Surrogate-model predictions

I4/mmm TiH2(112) on Pnma MoGe2(001) | ML-r2SCAN+rVV10 | work of separation: 2.51 J/m²
Pm-3m TmAu(100)/P4/mmm TiAl(110) interface | ML-r2SCAN+rVV10 | work of separation: 2.82 J/m²
Pd2Si(0001)/Re(0001) interface | ML-r2SCAN+rVV10 (remark: this method has passed no lab check, and failed one on pairs that react) | work of separation: 3.62 J/m²
R-3c Ti2O3(0001)/P6/mmm TaB2(10-11) interface | ML-r2SCAN+rVV10 | work of separation: 2.06 J/m²
Fm-3m ThSe(100)/I4/mmm CsAuCl3(112) interface | ML-r2SCAN+rVV10 (remark: this method failed a lab check: work of separation) | work of separation: 1.64 J/m²
Fm-3m Pd(110) on Fm-3m ZrN(100) | ML-r2SCAN+rVV10 | work of separation: 3.2 J/m²
TaC(110)/La(001) interface | ML-r2SCAN+rVV10 (remark: this method has passed no lab check, and failed one on pairs that react) | work of separation: 3.71 J/m²
Pnma CoB(210)/P6_3/mmc MgMoN2(10-10) interface | ML-r2SCAN+rVV10 (remark: this method failed a lab check: work of separation) | work of separation: 2.01 J/m²